These calculated values have been blurred a little, so none is exact

InP, selenium–oxygen complex ($\mathrm{Se_{P}}$–$\mathrm{O_{P}}$); approximate HSE06; complex binding energy (($\mathrm{O_{P}}$–$\mathrm{Se_{P}}$)$^{2+}$ formed from $\mathrm{O_{P}}^{+}$ + $\mathrm{Se_{P}}^{+}$, positive means attraction) -0.09 eV
monoclinic HfO2 (P21/c), N on O's site next to Ta on Hf's site; approximate HSE06; complex binding energy (($\mathrm{N_{O}}$–$\mathrm{Ta_{Hf}}$)$^{2-}$ formed from $\mathrm{N_{O}}^{-}$ + $\mathrm{Ta_{Hf}}^{-}$, positive means attraction) -0.36 eV
β-Si3N4 (P63/m), Hf on Si's site next to Si on N's site; approximate HSE06; complex binding energy (($\mathrm{Hf_{Si}}$–$\mathrm{Si_{N}}$)$^{+}$ formed from $\mathrm{Hf_{Si}}^{0}$ + $\mathrm{Si_{N}}^{+}$, positive means attraction) -0.4 eV
rutile GeO$_{2}$, nitrogen–arsenic complex ($\mathrm{N_{O}}$–$\mathrm{As_{Ge}}$); approximate HSE06 (remark: As_Ge–N_O(+4) has rearranged away from the named sites; As_Ge–N_O(+4) may not be converged); complex binding energy (($\mathrm{As_{Ge}}$–$\mathrm{N_{O}}$)$^{4+}$ formed from $\mathrm{As_{Ge}}^{+}$ + $\mathrm{N_{O}}^{3+}$, positive means attraction) -0.26 eV
HfZrO$_{4}$ (Pc), vacancy–yttrium complex ($\mathrm{V_{O}}$–$\mathrm{Y_{Hf}}$), compositionally ordered alloy; approximate HSE06; complex binding energy (($\mathrm{Y_{Hf}}$–$\mathrm{V_{O}}$)$^{3-}$ formed from $\mathrm{Y_{Hf}}^{-}$ + $\mathrm{V_{O}}^{2-}$, positive means attraction) -0.71 eV
AlN, silicon–hafnium complex ($\mathrm{Si_{Al}}$–$\mathrm{Hf_{Al}}$); approximate HSE06 (remark: the host may rearrange around Hf_Al–Si_Al(-2)); complex binding energy (E$_{F}$ at the CBM, positive means attraction) 1.73 eV
MgO, hydrogen–aluminum complex ($\mathrm{H_{i}}$–$\mathrm{Al_{Mg}}$); approximate HSE06; complex binding energy (E$_{F}$ at the CBM, positive means attraction) 0.4 eV
4H-SiC (P6$_{3}$mc), fluorine–carbon complex ($\mathrm{F_{i}}$–$\mathrm{C_{i}}$); approximate HSE06 (remark: the host may rearrange around C_i–F_i(0)); complex binding energy (neutral defects, positive means attraction) 3.13 eV
GaAs, sulfur–gallium complex ($\mathrm{S_{As}}$–$\mathrm{Ga_{As}}$); approximate HSE06; complex binding energy (($\mathrm{Ga_{As}}$–$\mathrm{S_{As}}$)$^{-}$ formed from $\mathrm{Ga_{As}}^{2-}$ + $\mathrm{S_{As}}^{+}$, positive means attraction) 0.67 eV
β-Ga$_{2}$O$_{3}$ (C2/m), zinc–nitrogen complex ($\mathrm{Zn_{Ga}}$–$\mathrm{N_{O}}$); approximate HSE06; complex binding energy (($\mathrm{N_{O}}$–$\mathrm{Zn_{Ga}}$)$^{-}$ formed from $\mathrm{N_{O}}^{0}$ + $\mathrm{Zn_{Ga}}^{-}$, positive means attraction) -0.28 eV
ZrSiO$_{4}$ (I4$_{1}$/amd), vacancy–phosphorus complex ($\mathrm{V_{O}}$–$\mathrm{P_{Si}}$); approximate HSE06; complex binding energy (($\mathrm{P_{Si}}$–$\mathrm{V_{O}}$)$^{3-}$ formed from $\mathrm{P_{Si}}^{-}$ + $\mathrm{V_{O}}^{2-}$, positive means attraction) 1.64 eV
h-BN, carbon–beryllium complex ($\mathrm{C_{N}}$–$\mathrm{Be_{B}}$); approximate HSE06; complex binding energy (neutral defects, positive means attraction) 0.24 eV
zincblende SiGe (F-43m), carbon–carbon complex ($\mathrm{C_{Si}}$–$\mathrm{C_{Si}}$), compositionally ordered alloy; approximate HSE06 (remark: C_Si–C_Si can rearrange into a lower defect; C_Si(0) can rearrange into a lower defect); complex binding energy (($\mathrm{C_{Si}}$–$\mathrm{C_{Si}}$)$^{0}$ formed from $\mathrm{C_{Si}}^{0}$ + $\mathrm{C_{Si}}^{0}$, positive means attraction) 0.1 eV
InGaZnO$_{4}$ (P2/m), lithium–fluorine complex ($\mathrm{Li_{Zn}}$–$\mathrm{F_{O}}$), compositionally ordered alloy; approximate HSE06; complex binding energy (($\mathrm{F_{O}}$–$\mathrm{Li_{Zn}}$)$^{0}$ formed from $\mathrm{F_{O}}^{+}$ + $\mathrm{Li_{Zn}}^{-}$, positive means attraction) 1.28 eV
bixbyite In$_{2}$O$_{3}$ (Ia-3), titanium–carbon complex ($\mathrm{Ti_{In}}$–$\mathrm{C_{O}}$); approximate HSE06; complex binding energy (($\mathrm{C_{O}}$–$\mathrm{Ti_{In}}$)$^{+}$ formed from $\mathrm{C_{O}}^{2+}$ + $\mathrm{Ti_{In}}^{+}$ + 2 e⁻, positive means attraction) 0.6 eV
Si, sodium–platinum complex ($\mathrm{Na_{i}}$–$\mathrm{Pt_{Si}}$); approximate HSE06; complex binding energy (($\mathrm{Pt_{Si}}$–$\mathrm{Na_{i}}$)$^{+}$ formed from $\mathrm{Pt_{Si}}^{0}$ + $\mathrm{Na_{i}}^{+}$, positive means attraction) -0.26 eV
2H-WSe$_{2}$, rhenium–chlorine complex ($\mathrm{Re_{W}}$–$\mathrm{Cl_{Se}}$); approximate HSE06 (remark: the donor level of Re_W is probably too deep); complex binding energy (($\mathrm{Cl_{Se}}$–$\mathrm{Re_{W}}$)$^{0}$ formed from $\mathrm{Cl_{Se}}^{0}$ + $\mathrm{Re_{W}}^{0}$, positive means attraction) 0.27 eV
zinc-blende GaSb (F-43m), Te on Sb's site next to a vacancy of Sb; approximate HSE06 (remark: Te_Sb–v_Sb(0) can rearrange into a lower defect; the host may rearrange around Te_Sb–v_Sb(0); Te_Sb–v_Sb can rearrange into a lower defect; v_Sb(-1) can rearrange into a lower defect; v_Sb can rearrange into a lower defect); complex binding energy (($\mathrm{Te_{Sb}}$–$\mathrm{V_{Sb}}$)$^{0}$ formed from $\mathrm{Te_{Sb}}^{+}$ + $\mathrm{V_{Sb}}^{-}$, positive means attraction) 0.35 eV
ZnO, sulfur–lithium complex ($\mathrm{S_{O}}$–$\mathrm{Li_{Zn}}$); approximate HSE06 (remark: Li_Zn–S_O(+3) has rearranged away from the named sites; Li_Zn–S_O(+3) may not be converged; a level of Li_Zn(0) may be missing; Li_Zn probably holds its hole too weakly here; the host may rearrange around S_O(+2)); complex binding energy (($\mathrm{Li_{Zn}}$–$\mathrm{S_{O}}$)$^{3+}$ formed from $\mathrm{Li_{Zn}}^{0}$ + $\mathrm{S_{O}}^{2+}$ + h⁺, positive means attraction) 2.79 eV
quartz (SiO$_{2}$) (P3$_{2}$21), hydrogen–aluminum complex ($\mathrm{H_{i}}$–$\mathrm{Al_{Si}}$); approximate HSE06; complex binding energy (neutral defects, positive means attraction) 5.83 eV
rhombohedral perovskite LaAlO$_{3}$, nitrogen–nitrogen complex ($\mathrm{N_{O}}$–$\mathrm{N_{O}}$); approximate HSE06; complex binding energy (($\mathrm{N_{O}}$–$\mathrm{N_{O}}$)$^{3+}$ formed from $\mathrm{N_{O}}^{0}$ + $\mathrm{N_{O}}^{3+}$, positive means attraction) 3.66 eV
alpha-CaF$_{2}$, oxygen–lanthanum complex ($\mathrm{O_{F}}$–$\mathrm{La_{Ca}}$); approximate HSE06; complex binding energy (neutral defects, positive means attraction) 5.33 eV
GaP, vacancy–cadmium complex ($\mathrm{V_{P}}$–$\mathrm{Cd_{Ga}}$); approximate HSE06 (remark: v_P can rearrange into a lower defect); complex binding energy (($\mathrm{Cd_{Ga}}$–$\mathrm{V_{P}}$)$^{2-}$ formed from $\mathrm{Cd_{Ga}}^{-}$ + $\mathrm{V_{P}}^{-}$, positive means attraction) 0.31 eV
CuAu-I ordered InGaAs$_{2}$, vacancy–zinc complex ($\mathrm{V_{Ga}}$–$\mathrm{Zn_{Ga}}$), compositionally ordered alloy; approximate HSE06 (remark: Zn_Ga–v_Ga(-1) can rearrange into a lower defect; Zn_Ga–v_Ga can rearrange into a lower defect; v_Ga can rearrange into a lower defect); complex binding energy (neutral defects, positive means attraction) 0.14 eV
sinoite (Si$_{2}$N$_{2}$O), vacancy–carbon complex ($\mathrm{V_{O}}$–$\mathrm{C_{N}}$); approximate HSE06; complex binding energy (($\mathrm{C_{N}}$–$\mathrm{V_{O}}$)$^{-}$ formed from $\mathrm{C_{N}}^{-}$ + $\mathrm{V_{O}}^{0}$, positive means attraction) 0.54 eV
diamond-cubic Ge (Fd-3m), P on Ge's site next to Sn on Ge's site; approximate HSE06; complex binding energy (E$_{F}$ at the VBM, positive means attraction) 0.23 eV
tetragonal SrTiO$_{3}$ (I4/mcm), niobium–sodium complex ($\mathrm{Nb_{Ti}}$–$\mathrm{Na_{Sr}}$); approximate HSE06 (remark: sensitive to the host's soft mode; the perfect host can distort, which the reference lacks); complex binding energy (E$_{F}$ at midgap, positive means attraction) 0.08 eV
ZnSe, hydrogen–hydrogen complex ($\mathrm{H_{i}}$–$\mathrm{H_{i}}$); approximate HSE06; complex binding energy (neutral defects, positive means attraction) 3.59 eV
hafnon (HfSiO$_{4}$), vacancy–phosphorus complex ($\mathrm{V_{Hf}}$–$\mathrm{P_{Si}}$); approximate HSE06 (remark: the host may rearrange around P_Si–v_Hf(+1); P_Si–v_Hf can rearrange into a lower defect); complex binding energy (($\mathrm{P_{Si}}$–$\mathrm{V_{Hf}}$)$^{+}$ formed from $\mathrm{P_{Si}}^{+}$ + $\mathrm{V_{Hf}}^{0}$, positive means attraction) 0.64 eV
wurtzite GaN (P63mc), Li on Ga's site next to O on N's site; approximate HSE06; complex binding energy (E$_{F}$ at midgap, positive means attraction) 1.63 eV
corundum (Al$_{2}$O$_{3}$), yttrium–silicon complex ($\mathrm{Y_{Al}}$–$\mathrm{Si_{Al}}$); approximate HSE06 (remark: Si_Al–Y_Al(-3) may not be converged; some electrons of Si_Al–Y_Al(-3) may be the host's own; some electrons of Si_Al(-3) may be the host's own); complex binding energy (E$_{F}$ at the CBM, positive means attraction) 1.25 eV
cubic Y2O3 (Ia-3), Ca on Y's site next to a vacancy of Y; approximate HSE06 (remark: the host may rearrange around Ca_Y–v_Y(0)); complex binding energy (neutral defects, positive means attraction) 0.37 eV